Within ML-r²SCAN with HSE06 band edges, a Ca-on-Se antisite in calcium selenate (P6₄22) (in the growth that favours it most) (remark: further charges may be stable) is found to have a defect formation energy at mid-gap of 5.18 eV. Within ML-r2SCAN, Sc₃Hf₂Si₃ (P6₃/mcm) is found to have a ΔE_f of -0.78 eV/atom. Within ML-r²SCAN+rVV10, a Pt(111) coating on rock salt-type ZrC(110) (remark: this method failed a lab check) is found to have a W_sep of 4.75 J/m2. YAlN₂ (I4₁/a) (at 300 K) was studied in ML-r2SCAN, where its lattice contribution to thermal conductivity in the isotopically pure limit equals 4.7 W/m·K.